## CaLa7Y4 (space group P-1, no. 2)
ML-DFT (r2SCAN) results
plasma frequency along the direction where it is highest: 2.08 eV